Surrogate-model predictions for possibly hypothetical materials (not simulated directly):

Within ML-r2SCAN+U, the (11-1) surface of Hf4MoWO12 (C2/c) is found to have an ionization energy of 4.98 eV.
The (101̄10) facet of RhNaO₂ (R3̄m) was studied in ML-DFT (r2SCAN), where its ionization energy equals 3.40 eV.
The (101̄1) facet of Na₃Ge₃TaSi₂O₁₄ (P321) was studied in ML-DFT (r2SCAN), where its ionization energy equals 6.27 eV.
Within ML-DFT (r2SCAN), the (100) surface of La5InTe8 (I-4) is found to have an ionization energy of 4.42 eV.
Within ML-r2SCAN+rVV10, the (0001) facet of Li₃TbTe₃ (R3̄) (remark: 4f levels left out) is found to have an ionization energy of 4.78 eV.
Within ML-r2SCAN+D4, the (100) facet of BiScS₃ (P2₁/m) is found to have an ionization energy of 5.92 eV.
Within ML-r2SCAN+rVV10, the (010) surface of HfSnSe4 (Cmc21) is found to have an ionization energy of 5.38 eV.
The (221) surface of ScI2Br (Cmc21) was studied in ML-r2SCAN+rVV10, where its ionization energy equals 6.60 eV.
The (101̄) facet of NpCu₂Ba₂S₅ (C2/m) was studied in ML-DFT (r2SCAN), where its ionization energy equals 4.52 eV.
The (11-20) surface of Li3Cd2Ga3S8O30 (R3) was studied in ML-DFT (r2SCAN), where its ionization energy equals 7.83 eV.
Within ML-r2SCAN+rVV10, the (011) facet of MnGdKSe₃ (Cmcm) is found to have an ionization energy of 4.80 eV.
Within ML-DFT (r2SCAN), the (221̄) facet of Cd₂Al₂TeP₂Se₆ (C2/c) is found to have an ionization energy of 5.55 eV.